Estimates from a network trained on simulations:

ML-r2SCAN with hybrid band edges predicts that amorphous Ge0.9Mg0.1O1.9 on monolayer WSe2 (remark: a learned potential made the glass; this method failed a lab check) has an electron barrier of -0.2 eV.

ML-r2SCAN with hybrid band edges predicts that the amorphous Sc₀.₉Si₀.₁O₁.₅₅/SiGe interface (remark: a learned potential made the glass; this method failed a lab check) has an electron barrier of 2.2 eV.

ML-r2SCAN with hybrid band edges predicts that the amorphous Ti₀.₈Si₀.₂O₂/GaN interface (remark: a learned potential made the glass; this method failed a lab check) has an electron barrier of 1.0 eV.

ML-r2SCAN with hybrid band edges predicts that the amorphous Sr₀.₈Ge₀.₂O₁.₂/SiGe interface (remark: a learned potential made the glass; this method failed a lab check) has an electron barrier of 1.4 eV.